Surrogate-model predictions

surrogate HSE06 gives the Cl_{i}–S_{N} center in gallium nitride (GaN) an association energy for neutral pair from neutral constituents (> 0 is attractive) of 1.21 eV. surrogate HSE06 gives the C_{i}–Sn_{Hf} center in baddeleyite-type hafnium oxide an association energy for Sn_{Hf}^-2 + C_{i}^-2 ⇌ (Sn_{Hf}–C_{i})^-4 (> 0 is attractive) of -0.22 eV. surrogate HSE06 predicts that the Mo_{Ga}–Hf_{Ga} center in beta-gallium oxide (space group #12) has an association energy for Hf_{Ga}^+1 + Mo_{Ga}^+2 ⇌ (Hf_{Ga}–Mo_{Ga})^+3 (> 0 is attractive) of -0.69 eV. estimated HSE06 gives the V_{La}–Na_{La} center in hexagonal lanthanum oxide an association energy for Na_{La}^0 + V_{La}^-1 ⇌ (Na_{La}–V_{La})^-1 (> 0 is attractive) of 1.09 eV. ML-estimated HSE06 predicts that the B_{Ti}–B_{Ti} center in rutile titanium dioxide has an association energy for Fermi energy at mid-gap (> 0 is attractive) of 0.11 eV. ML-HSE06 gives Fe on Sn's site next to interstitial Ni in rutile SnO2 (space group P42/mnm) an association energy for Fermi energy at mid-gap (> 0 is attractive) of 0.5 eV. ML-estimated HSE06 predicts that Ba on Al's site next to interstitial O in alpha-Al2O3 (space group R-3c) has an association energy for Ba_{Al}^0 + O_{i}^0 ⇌ (Ba_{Al}–O_{i})^0 (> 0 is attractive) of 1.42 eV. estimated HSE06 gives the S_{O}–C_{O} center in sinoite (disilicon dinitride oxide) an association energy for C_{O}^+1 + S_{O}^+1 ⇌ (C_{O}–S_{O})^+2 (> 0 is attractive) of 0.97 eV. surrogate HSE06 gives the Mn_{i}–Nb_{B} center in h-boron nitride an association energy for Nb_{B}^+1 + Mn_{i}^+1 ⇌ (Nb_{B}–Mn_{i})^+2 (> 0 is attractive) of 0.58 eV. surrogate HSE06 predicts that the V_{O}–Ni_{Ge} center in rutile germanium dioxide has an association energy for Ni_{Ge}^0 + V_{O}^+2 ⇌ (Ni_{Ge}–V_{O})^+2 (> 0 is attractive) of 0.77 eV. estimated HSE06 predicts that As on Si's site next to Pd on C's site in 4H-SiC (space group P63mc) has an association energy for neutral pair from neutral constituents (> 0 is attractive) of 2.36 eV. ML-estimated HSE06 predicts that the N_{As}–N_{As} center in aluminum arsenide (AlAs) has an association energy for N_{As}^0 + N_{As}^0 ⇌ (N_{As}–N_{As})^0 (> 0 is attractive) of -0.22 eV.